Estimates for ideal, clean interfaces

## P6/mmm SrPd5(0001) on R-3m MgAl2Se4(0001)
ML-r2SCAN+rVV10 results
remark: this method failed a lab check: work of separation
ideal work of separation (W_sep): 0.91 J/m²

## film of orthorhombic SrNbO3(100) on orthorhombic SiS2(010)
ML-r2SCAN+rVV10 results
remark: this method failed a lab check: work of separation
ideal work of separation (W_sep): 0.89 J/m²

## film of cubic HfW2(100) on tetragonal Cr5B3(101)
ML-r2SCAN+rVV10 results
ideal work of separation (W_sep): 6.04 J/m²

## film of monoclinic Sr2Ru3O10(10-1) on orthorhombic Sr3Sn2O7(100)
ML-r2SCAN+rVV10 results
remark: this method failed a lab check: work of separation
ideal work of separation (W_sep): 1.1 J/m²